Machine-learning estimates for materials that may not exist

With ML-r²SCAN+U and HSE06, we obtain for Zn3FeHoO6 (space group R3m) a low-frequency dielectric constant of 12.5.